ML-r2SCAN, quasi-harmonic to first order gives ZrTi3O8 in P2/c a mean linear thermal expansion at 300 K by r2SCAN of 7.4 10⁻⁶/K.
ML-r2SCAN, quasi-harmonic to first order predicts that TaFeSi2 in Immm has a mean linear thermal expansion at 300 K by r2SCAN of 7.1 10⁻⁶/K.
ML-r2SCAN, quasi-harmonic to first order gives Ta3Ag3Zn4 in I-43d a mean linear thermal expansion at 300 K by r2SCAN of 12.5 10⁻⁶/K.
ML-DFT-r2SCAN predicts that AgTi2NbTe6 in C2/m has a mean linear thermal expansion at 300 K of 19.3 ppm/K.
ML-r2SCAN, quasi-harmonic to first order predicts that CaMgCdN2 in I4/mcm has a mean linear thermal expansion at 300 K by r2SCAN of 13.1 10⁻⁶/K.
ML-DFT-r2SCAN predicts that LaNiScS3 in P21/m has a mean linear thermal expansion at 300 K of 11.9 ppm/K.
ML-r2SCAN, quasi-harmonic to first order predicts that Ca2BiNbO6 in Cmc21 has a mean linear thermal expansion at 300 K by r2SCAN of 10.1 10⁻⁶/K.
ML-DFT-r2SCAN predicts that MgBeCd6S8 in I-42m has a mean linear thermal expansion at 300 K of 5.1 ppm/K.
ML-DFT-r2SCAN gives InFe5RhC3 in R-3m a mean linear thermal expansion at 300 K of 9.8 ppm/K.
ML-r2SCAN, quasi-harmonic to first order predicts that Co6Bi2S9O3 in Cmcm has a mean linear thermal expansion at 300 K by r2SCAN of 8.8 10⁻⁶/K.
ML-r2SCAN, quasi-harmonic to first order predicts that Ta33GeRu2 in Pm-3n has a mean linear thermal expansion at 300 K by r2SCAN of 5.7 10⁻⁶/K.
ML-r2SCAN, quasi-harmonic to first order gives Ga2Co5Ge4Rh5 in R-3m a mean linear thermal expansion at 300 K by r2SCAN of 11.4 10⁻⁶/K.
ML-r2SCAN, quasi-harmonic to first order gives MgZr3Al6N7 in Pm-3m a mean linear thermal expansion at 300 K by r2SCAN of 8.0 10⁻⁶/K.
ML-r2SCAN+rVV10, quasi-harmonic to first order predicts that Y5Se7 in P-1 has a mean linear thermal expansion at 300 K by r2SCAN of 10.8 10⁻⁶/K.
ML-r2SCAN, quasi-harmonic to first order predicts that Sc6Sn16Ru7Si in Fm-3m has a mean linear thermal expansion at 300 K by r2SCAN of 12.0 10⁻⁶/K.
ML-r2SCAN+U predicts that SnSiO3 in R-3 has a mean linear thermal expansion at 300 K of 8.4 ppm/K.
ML-r2SCAN, quasi-harmonic to first order predicts that Y4CoNi in Pmc21 has a mean linear thermal expansion at 300 K by r2SCAN of 10.4 10⁻⁶/K.
ML-r2SCAN+rVV10 predicts that SrGaAlS4 in P4/nbm has a mean linear thermal expansion at 300 K of 13.2 ppm/K.
ML-r2SCAN, quasi-harmonic to first order gives Hf2Al4C5 in R-3m a mean linear thermal expansion at 300 K by r2SCAN of 5.8 10⁻⁶/K.
ML-DFT-r2SCAN predicts that NiTa2O6 in P42/mnm has a mean linear thermal expansion at 300 K of 5.5 ppm/K.
ML-r2SCAN, quasi-harmonic to first order predicts that Sr5NpGeN2O7 in I4/mmm has a mean linear thermal expansion at 300 K by r2SCAN of 11.0 10⁻⁶/K.
ML-r2SCAN, quasi-harmonic to first order gives TiIn3Ge2C6 in Cmcm a mean linear thermal expansion at 300 K by r2SCAN of 8.5 10⁻⁶/K.
ML-r2SCAN, quasi-harmonic to first order gives ErAs2O4 in Pnnm a mean linear thermal expansion at 300 K by r2SCAN of 9.2 10⁻⁶/K.
ML-DFT-r2SCAN gives KRu4As12 in Im-3 a mean linear thermal expansion at 300 K of 8.9 ppm/K.
ML-DFT-r2SCAN gives La2Ag3Au4 in Fmmm a mean linear thermal expansion at 300 K of 17.3 ppm/K.
ML-DFT-r2SCAN gives Sc4TaGa2Si6Ag18 in P1 a mean linear thermal expansion at 300 K of 15.6 ppm/K.
ML-r2SCAN, quasi-harmonic to first order gives LiMn8N12 in P-6m2 a mean linear thermal expansion at 300 K by r2SCAN of 10.2 10⁻⁶/K.
ML-r2SCAN+rVV10, quasi-harmonic to first order predicts that Sc3Ti12Sb4Te3 in Fm-3m has a mean linear thermal expansion at 300 K by r2SCAN of 10.4 10⁻⁶/K.
ML-DFT-r2SCAN predicts that Zr4Nb2In3C3 in C2/c has a mean linear thermal expansion at 300 K of 7.3 ppm/K.
ML-r2SCAN, quasi-harmonic to first order predicts that Gd3YAl4C8 in Amm2 has a mean linear thermal expansion at 300 K by r2SCAN of 7.0 10⁻⁶/K.
ML-r2SCAN, quasi-harmonic to first order gives MgZn3TiB3P3O18 in P-6c2 a mean linear thermal expansion at 300 K by r2SCAN of 2.7 10⁻⁶/K.
ML-r2SCAN, quasi-harmonic to first order gives HfTa3O6 in R-3 a mean linear thermal expansion at 300 K by r2SCAN of 3.4 10⁻⁶/K.